Output of a DFT surrogate for real and hypothetical materials (not simulated directly)

Formula	Theory	Remark	Modulus of elasticity in tension [GPa]
amorphous Zr72Y28 oxide	ML-r²SCAN+rVV10	a learned potential made the glass	134
amorphous 92.3La$_2$O$_3$·7.7SiO$_2$	ML-r²SCAN+rVV10	a learned potential made the glass	76
amorphous 64.3TeO$_2$·17Bi$_2$O$_3$·18.7ZrO$_2$	ML-r²SCAN+rVV10	a learned potential made the glass	48
amorphous Zr$_{0.58}$W$_{0.23}$Ti$_{0.19}$O$_{1.307}$N$_{0.615}$	ML-r²SCAN+rVV10	a learned potential made the glass	134
amorphous Sb74B26 oxide	ML-r²SCAN+rVV10	a learned potential made the glass	62
amorphous Al59Hf41 oxynitride with 50% N	ML-r²SCAN+rVV10	a learned potential made the glass	174
amorphous 76.9La$_2$O$_3$·8.3In$_2$O$_3$·14.8SiO$_2$	ML-r²SCAN+rVV10	a learned potential made the glass	79
amorphous 35.1In$_2$O$_3$·43.2SiO$_2$·21.6WO$_3$	ML-r²SCAN+rVV10	a learned potential made the glass	77
amorphous Si77Al23 oxynitride with 74% N	ML-r²SCAN+rVV10	a learned potential made the glass	214
amorphous Bi54Fe46 oxide	ML-r²SCAN+rVV10	a learned potential made the glass	57
amorphous Ti57Ta22Al21 oxide	ML-r²SCAN+rVV10	a learned potential made the glass	118
amorphous Cu$_{36}$Al$_{32}$Ta$_{26}$Zr$_6$	ML-r2SCAN meta-GGA	a learned potential made the glass; the modulus is about 15% above a fully relaxed glass's	130
amorphous 44.8HfO$_2$·34.4TeO$_2$·16.7ZrO$_2$·4.2La$_2$O$_3$	ML-r²SCAN+rVV10	a learned potential made the glass	86
amorphous N$_{26}$Te$_{60}$H$_{14}$ (density 2.596 g/cm³)	ML-r²SCAN+rVV10	a learned potential made the glass	47
amorphous Si7Te58S35	ML-r²SCAN+rVV10	a learned potential made the glass	17
amorphous In$_{14}$Te$_7$Se$_{79}$	ML-r²SCAN+rVV10	a learned potential made the glass	18
amorphous Ni$_{77}$Nb$_5$P$_{18}$	ML-r2SCAN meta-GGA	a learned potential made the glass; the modulus is about 15% above a fully relaxed glass's	124
amorphous Sr56Co35O9 at 2.555 g/cm³	ML-r²SCAN+rVV10	a learned potential made the glass	40
amorphous 39.1Ta$_2$O$_5$·49.6CaO·11.3La$_2$O$_3$	ML-r²SCAN+rVV10	a learned potential made the glass	82
amorphous B55La45 oxynitride with 21% N	ML-r²SCAN+rVV10	a learned potential made the glass	71
amorphous Hf$_{0.56}$La$_{0.44}$O$_{0.764}$N$_{0.677}$	ML-r²SCAN+rVV10	a learned potential made the glass	107
amorphous In57Ga17Ge16Zn10 oxide	ML-r²SCAN+rVV10	a learned potential made the glass	102
amorphous Ag$_7$Se$_{11}$S$_{82}$	ML-r²SCAN+rVV10	a learned potential made the glass	14
amorphous Si$_{82}$C$_3$N$_{15}$ (density 2.630 g/cm³)	ML-r²SCAN+rVV10	a learned potential made the glass	145
amorphous 70MgO·30HfO$_2$	ML-r²SCAN+rVV10	a learned potential made the glass	135
amorphous 72.3SnO$_2$·15.7Ga$_2$O$_3$·4.8In$_2$O$_3$·7.2ZnO	ML-r²SCAN+rVV10	a learned potential made the glass	127
amorphous 78TeO$_2$·22GeO$_2$	ML-r²SCAN+rVV10	a learned potential made the glass	48
amorphous 38.8Al$_2$O$_3$·33.6Ta$_2$O$_5$·27.6CaO	ML-r²SCAN+rVV10	a learned potential made the glass	104
amorphous Si$_{93}$C$_7$ (density 2.503 g/cm³)	ML-r²SCAN+rVV10	a learned potential made the glass	131
amorphous Ge$_{23}$As$_{29}$Te$_{48}$	ML-r²SCAN+rVV10	a learned potential made the glass	23
amorphous 32.5Ta$_2$O$_5$·57BaO·10.6WO$_3$	ML-r²SCAN+rVV10	a learned potential made the glass	52
amorphous 34.8Al$_2$O$_3$·27.5SiO$_2$·27.5SrO·10.1K$_2$O	ML-r²SCAN+rVV10	a learned potential made the glass	69